# Properties predicted by machine learning for known or invented materials (not first-principles results)

MoO(As2O7) [C2/m] was studied in ML-r2SCAN+rVV10, where its upper limit of the phonon spectrum equals 1107 cm-1.
CaLaZrMnSe6 [P1] was studied in ML-DFT (r2SCAN), where its upper limit of the phonon spectrum equals 269 cm-1.
SrCoTa2O7 [P21/c] was studied in ML-r2SCAN+U, where its upper limit of the phonon spectrum equals 874 cm-1.
Within ML-DFT (r2SCAN), V3B2 [P4/mbm] is found to have an upper limit of the phonon spectrum of 747 cm-1.
Within ML-DFT (r2SCAN), ScGe5 [Immm] is found to have an upper limit of the phonon spectrum of 257 cm-1.
ZnVSe2 [P-4m2] was studied in ML-r2SCAN+rVV10, where its upper limit of the phonon spectrum equals 281 cm-1.
Within ML-r2SCAN+U, Ca2ZrWO6 [P21/c] is found to have an upper limit of the phonon spectrum of 770 cm-1.
Be9Co7In14 [Fm-3m] was studied in ML-DFT (r2SCAN), where its upper limit of the phonon spectrum equals 525 cm-1.